Machine-learning estimates for real and hypothetical materials (not calculations):

When La2O3-TiO2-Ta2O5 glass (42.6 mol% La2O3 and 12.4 mol% Ta2O5, balance TiO2) is calculated with ML-DFT (r2SCAN) (remark: a learned potential made the glass), the ε_s is 24.
We ran ML-DFT (r2SCAN) on K2O-doped SiO2 glass (9.3 mol% K2O) (remark: a learned potential made the glass) and found that its ε_s is 4.9.
When amorphous Bi45Si31Ba24 oxide is calculated with ML-DFT (r2SCAN) (remark: a learned potential made the glass), the ε_s is 15.
We ran ML-DFT (r2SCAN) on Se59Ge25As16 glass (remark: a learned potential made the glass) and found that its ε_s is 10.